orthorhombic AuScN2 (#36) was studied in ML-r2SCAN+rVV10, where its estimated band gap Eg equals 0.33 eV.